Surrogate-model predictions

crystal; method; remark; ideal work of separation [J m-2]
film of orthorhombic TaNi3 (010) on fcc Cu (110); surrogate r2SCAN+rVV10; -; 4.16
film of cubic GaAs (110) on cubic Cu3TaS4 (110); surrogate r2SCAN+rVV10; -; 0.83
film of tetragonal Sn (101) on hexagonal Mg (10-10); surrogate r2SCAN+rVV10; -; 1.32
film of cubic LaRh2 (111) on cubic Laves phase ScNi2 (111); surrogate r2SCAN+rVV10; -; 3.47
film of C15 YRh2 (100) on rhombohedral RbSmO2 (10-14); surrogate r2SCAN+rVV10; this method failed a lab check: work of separation; 1.49
film of orthorhombic TlAgTe (001) on rhombohedral Sb2Te2Se (0001); surrogate r2SCAN+rVV10; -; 0.24
film of cubic CaO (100) on orthorhombic BaH2 (001); surrogate r2SCAN+rVV10; -; 0.66
film of cubic SrMg (100) on CsCl-type NdHg (100); surrogate r2SCAN+rVV10; -; 1.75